Properties predicted by machine learning (not calculations).

| Formula | Space group | Theory | Estimated volume deformation potential of the band gap a$_V$ [eV] |
|---|---|---|---|
| Pb$_9$TiSr$_7$K$_{14}$O$_{34}$ | P1 | ML-DFT (r2SCAN) | -2.2 |
| C$_{14}$H$_{10}$CoN$_6$O$_4$ | Cc | ML-r2SCAN+rVV10 | 0.5 |
| C$_{12}$H$_{13}$BrO$_2$ | C2 | ML-r2SCAN+rVV10 | 1.1 |
| YAl$_3$B$_4$O$_{12}$ | R32 | ML-DFT (r2SCAN) | -3.0 |
| Al$_5$Mg$_8$N$_{10}$I | P312 | ML-DFT (r2SCAN) | -5.7 |
| MoBe$_2$Ti$_9$O$_{19}$ | P3 | ML-r2SCAN+U | 1.7 |
| IrNaF$_5$ | C2/c | ML-DFT (r2SCAN) | 0.1 |
| ZnPt(BO3)2 | R-3 | ML-r2SCAN+U | -3.2 |
| IrTcSi$_3$ | P-4c2 | ML-DFT (r2SCAN) | -0.3 |
| BaAgScF6 | P-31c | ML-DFT (r2SCAN) | 0.3 |
| In$_2$Na$_2$SeS$_3$ | P2$_1$ | ML-r2SCAN+rVV10 | -0.8 |
| Cu$_7$Ba$_5$K$_7$O$_{12}$ | Cm | ML-r2SCAN+U | -1.9 |